Estimates, from a fitted model

We note that Tl₂SiPb₃O₉ has an ML-estimated highest phonon frequency of 1100 cm⁻¹.